Estimates for ideal, clean interfaces

Calculations on Ni₃Sn₄(100) (C2/m)/MoSi₂(001) (I4/mmm) with surrogate r2SCAN+rVV10 yield a work of separation W_sep of 3.1 J/m².
With surrogate r2SCAN+rVV10, we obtain for the Hf(0001)/Li₃PO₄(110) (lithiophosphate structure) interface (remark: this method failed a lab check: a work of adhesion's change between two substrates) a work of separation W_sep of 0.85 J/m².
With surrogate r2SCAN+rVV10, we obtain for YbPd(111) (Pm3̄m)/CuGaS₂(101) (I4̄2d) (remark: this method failed a lab check: work of separation) a work of separation W_sep of 2.02 J/m².
Calculations on NdSb(100) (Fm3̄m)/TaTe₂(201̄) (C2/m) with surrogate r2SCAN+rVV10 yield a work of separation W_sep of 0.67 J/m².
Calculations on SrTl(111) (Pm3̄m)/LaGaO₃(110) (Pnma) with surrogate r2SCAN+rVV10 (remark: this method failed a lab check: work of separation) yield a work of separation W_sep of 1.27 J/m².
With surrogate r2SCAN+rVV10, we obtain for the Y(0001)/Ti-terminated Ti₃AlC₂(0001) (312 MAX structure) interface (remark: this method has passed no lab check, and failed one on pairs that react) a work of separation W_sep of 3.04 J/m².
With surrogate r2SCAN+rVV10, we obtain for TlInS₂(101̄0) (P6₃/mmc)/K₂Se₃(010) (Cmc2₁) a work of separation W_sep of 0.56 J/m².
With surrogate r2SCAN+rVV10, we obtain for Mo₂B(101) (I4/mcm)/ErMg(111) (Pm3̄m) a work of separation W_sep of 3.4 J/m².
Calculations on P63/mmc La(0001) on P63/mmc Mo2GaC(0001) with surrogate r2SCAN+rVV10 yield a work of separation W_sep of 3.46 J/m².
Calculations on Er(101̄0) (P6₃/mmc)/MgPd(110) (Pm3̄m) with surrogate r2SCAN+rVV10 yield a work of separation W_sep of 2.47 J/m².
Calculations on CsAuCl₃(112) (I4/mmm)/AlSb(110) (F4̄3m) with surrogate r2SCAN+rVV10 yield a work of separation W_sep of 1.09 J/m².
Calculations on Fm-3m Al(100) on R-3m NaN3(11-20) with surrogate r2SCAN+rVV10 (remark: this method failed a lab check: work of separation) yield a work of separation W_sep of 0.37 J/m².
With surrogate r2SCAN+rVV10, we obtain for Sm₂O₂Se(011̄1) (P3̄m1)/NaTmS₂(101̄4) (R3̄m) a work of separation W_sep of 1.01 J/m².
Calculations on ZrPtGe(100) (Pnma)/Pb(100) (Fm3̄m) with surrogate r2SCAN+rVV10 yield a work of separation W_sep of 2.2 J/m².
Calculations on TaO₂(100) (P4₂/mnm)/Mo₃B₂(110) (P4/mbm) with surrogate r2SCAN+rVV10 yield a work of separation W_sep of 2.84 J/m².
Calculations on C2/m Ni3Sn4(001) on Cmcm VB(010) with surrogate r2SCAN+rVV10 yield a work of separation W_sep of 3.31 J/m².